Machine-learning estimates, not calculations

Task: estimate the ML-predicted r2SCAN+rVV10 result for a Cu₃Au(111)/NiSi₂(111) stack (remark: this method has passed no lab check, and failed one on pairs that react).
Answer: work of separation 2.59 J/m²

Task: estimate the ML-predicted r2SCAN+rVV10 result for the MoC(112̄0) (P6̄m2)/HfC(100) (Fm3̄m) interface.
Answer: work of separation 2.63 J/m²